Estimates for ideal, clean interfaces

Task: estimate the estimated r²SCAN+rVV10 result for rhombohedral Y2C(0001) grown on rhombohedral Ag3AsS3(11-20) (remark: this method failed a lab check: work of separation).
Answer: work of separation per unit area 2.69 J/m^2

Task: estimate the estimated r²SCAN+rVV10 result for hexagonal Ni3N(0001) grown on cubic CoAl(111).
Answer: work of separation per unit area 4.4 J/m^2

Q: What does estimated r²SCAN+rVV10 give for Pm-3n Nb3Au(111) on Fm-3m Cu(111)?
A: The work of separation per unit area is 3.38 J/m^2.

Q: What does estimated r²SCAN+rVV10 give for orthorhombic LaInO3(100) grown on tetragonal InGaAs2(112) [zincblende (110)]?
A: The work of separation per unit area is 1.33 J/m^2.

Task: estimate the estimated r²SCAN+rVV10 result for P4/mcc TaTe4(100) on Pn-3m SiC2N4(100) (remark: this method failed a lab check: work of separation).
Answer: work of separation per unit area 0.63 J/m^2

Q: What does estimated r²SCAN+rVV10 give for Cmcm InBr(010) on Fm-3m ZrO2(111)?
A: The work of separation per unit area is 0.38 J/m^2.

Task: estimate the estimated r²SCAN+rVV10 result for rhombohedral Bi(01-12) grown on monoclinic TiS3(10-1) (remark: this method failed a lab check: work of separation).
Answer: work of separation per unit area 0.33 J/m^2

Task: estimate the estimated r²SCAN+rVV10 result for Pm-3m UO3(100) on F-43m NbFeSb(110).
Answer: work of separation per unit area 1.91 J/m^2